Machine-learning estimates, not calculations

{"compound": "rhombohedral LaAlO3", "space_group": "R-3c", "system": "Cl on O's site next to a vacancy of La", "method": "ML-predicted HSE06 hybrid DFT", "association energy for (Cl_{O}–V_{La}) (q = +2) formed from Cl_{O} (q = +1) + V_{La} (q = +1) (positive if bound) [eV]": 1.81}
{"compound": "monoclinic HfO2", "system": "pair made of the Ni interstitial and the C interstitial", "method": "ML-HSE06 hybrid DFT", "association energy for (C_{i}–Ni_{i}) (q = +1) formed from C_{i} (q = 0) + Ni_{i} (q = +1) (positive if bound) [eV]": 0.85}
{"compound": "alpha-GaN", "system": "pair made of the F interstitial and a Sn substitutional on Ga", "method": "ML-predicted HSE06 hybrid DFT", "association energy for (Sn_{Ga}–F_{i}) (q = +2) formed from Sn_{Ga} (q = +1) + F_{i} (q = +1) (positive if bound) [eV]": -0.59}
{"compound": "2H-WSe2", "system": "pair made of a P substitutional on Se and a B substitutional on W", "method": "surrogate HSE06 hybrid DFT", "association energy for (B_{W}–P_{Se}) (q = -2) formed from B_{W} (q = -1) + P_{Se} (q = -1) (positive if bound) [eV]": -0.28}
{"compound": "wurtzite AlN", "space_group": "P63mc", "system": "pair made of an Y substitutional on Al and a Cl substitutional on N", "method": "estimated HSE06 hybrid DFT", "association energy for Fermi energy at mid-gap (positive if bound) [eV]": 0.25}
{"compound": "bixbyite In2O3", "system": "pair made of a Li substitutional on In and a Cu substitutional on In", "method": "ML-predicted HSE06 hybrid DFT", "association energy for (Cu_{In}–Li_{In}) (q = -2) formed from Cu_{In} (q = 0) + Li_{In} (q = -2) (positive if bound) [eV]": 0.58}
{"compound": "tetragonal rutile SnO2", "system": "pair made of a Be substitutional on Sn and a B substitutional on Sn", "method": "ML-predicted HSE06 hybrid DFT", "association energy for Fermi energy at the conduction band edge (positive if bound) [eV]": -0.54}
{"compound": "monoclinic ZrO2", "space_group": "P21/c", "system": "pair made of a Ta substitutional on Zr and a Ba substitutional on Zr", "method": "ML-estimated HSE06 hybrid DFT", "association energy for (Ba_{Zr}–Ta_{Zr}) (q = -2) formed from Ba_{Zr} (q = -2) + Ta_{Zr} (q = 0) (positive if bound) [eV]": 0.17}